Values estimated by a neural network for real and hypothetical materials (not calculations).

Within ML-r²SCAN with HSE06's shift, amorphous Si86La14 oxide (remark: a learned potential made the glass; this method failed a lab check) is found to have an estimated Tauc gap of 6.6 eV. Within ML-r²SCAN with HSE06's shift, melt-quenched amorphous Si–Zr–Ti–O–N (14.6 at.% Si, 13.9 at.% Zr, 6.3 at.% Ti, 56.8 at.% O and 8.5 at.% N) (remark: a learned potential made the glass; this method failed a lab check) is found to have an estimated Tauc gap of 3.9 eV.